Task: estimate the ML-r2SCAN+rVV10 result for Bi6As3SeS2 in P4/mmm.
Answer: Im(ε) at 633 nm 40

Task: estimate the ML-r2SCAN result for Fe2Co3Sn in P4/nmm.
Answer: Im(ε) at 633 nm 22

Task: estimate the ML-r2SCAN result for Ni4Au2Ge7 in C2/m.
Answer: Im(ε) at 633 nm 27

Q: What does ML-r2SCAN give for Na2Sc6S9 in P-31m?
A: The Im(ε) at 633 nm is 0.

Task: estimate the ML-r2SCAN result for ThPdAl3 in I4mm.
Answer: Im(ε) at 633 nm 24

Q: What does ML-r2SCAN give for Ba3MnCu9 in P4/mbm?
A: The Im(ε) at 633 nm is 13.

Task: estimate the ML-r2SCAN+rVV10 result for Nd3GaSe2 in Immm.
Answer: Im(ε) at 633 nm 10

Task: estimate the ML-r2SCAN+rVV10 result for Nb3Pd2AuSe15 in P21/m.
Answer: Im(ε) at 633 nm 12

Q: What does ML-r2SCAN give for MgTi10SiNi4Sn4 in P4/mmm?
A: The Im(ε) at 633 nm is 20.

Task: estimate the ML-r2SCAN result for SrIr2Al9 in I41/amd.
Answer: Im(ε) at 633 nm 26

Q: What does ML-r2SCAN give for Mg5Si4W15 in P4/mmm?
A: The Im(ε) at 633 nm is 25.

Task: estimate the ML-r2SCAN+rVV10 result for CsHgI3 in Pm-3m.
Answer: Im(ε) at 633 nm 1

Task: estimate the ML-r2SCAN result for Ni20Ga3Br6 in Fm-3m.
Answer: Im(ε) at 633 nm 18

Task: estimate the ML-r2SCAN result for Ca2CuAu4Al3 in P-4m2.
Answer: Im(ε) at 633 nm 12

Task: estimate the ML-r2SCAN result for HfV2Mo8 in C2/m.
Answer: Im(ε) at 633 nm 30

Task: estimate the ML-r2SCAN result for CuOs3B4 in Cmcm.
Answer: Im(ε) at 633 nm 16

Q: What does ML-r2SCAN give for Hf4Mg3CuSn2Bi in Immm?
A: The Im(ε) at 633 nm is 20.

Q: What does ML-r2SCAN give for Sc2Co5ZnB2 in P4/mbm?
A: The Im(ε) at 633 nm is 22.

Q: What does ML-r2SCAN give for Zn7Ni2Au2 in P63/mmc?
A: The Im(ε) at 633 nm is 18.

Q: What does ML-r2SCAN give for Al2MgPt4La in P4/mmm?
A: The Im(ε) at 633 nm is 17.

Q: What does ML-r2SCAN give for Sr6Nd2In14Cu7Ir3 in Amm2?
A: The Im(ε) at 633 nm is 17.

Task: estimate the ML-r2SCAN result for Ti5Be2Ag25Hg3 in Pmma.
Answer: Im(ε) at 633 nm 20

Q: What does ML-r2SCAN give for Ir2Mg in Amm2?
A: The Im(ε) at 633 nm is 30.

Task: estimate the ML-r2SCAN+rVV10 result for InSnTe in P4/nmm.
Answer: Im(ε) at 633 nm 26

Q: What does ML-r2SCAN give for LaSc4 in I4/mmm?
A: The Im(ε) at 633 nm is 17.

Task: estimate the ML-r2SCAN result for Ga2Sb2RuRhAu10 in Pm.
Answer: Im(ε) at 633 nm 23

Q: What does ML-r2SCAN give for Li2Hf6Mo5Rh4Au3 in R-3m?
A: The Im(ε) at 633 nm is 25.

Task: estimate the ML-r2SCAN result for TaMo2C2 in P63cm.
Answer: Im(ε) at 633 nm 25

Q: What does ML-r2SCAN give for Sr15Y4In4Cu6Rh in F-43m?
A: The Im(ε) at 633 nm is 13.

Task: estimate the ML-r2SCAN+rVV10 result for La4ScO5 in I4/mmm.
Answer: Im(ε) at 633 nm 4

Task: estimate the ML-r2SCAN result for Ca2Pd3Ga in Pmm2.
Answer: Im(ε) at 633 nm 12

Q: What does ML-r2SCAN give for BiAuAl3 in P63/mmc?
A: The Im(ε) at 633 nm is 29.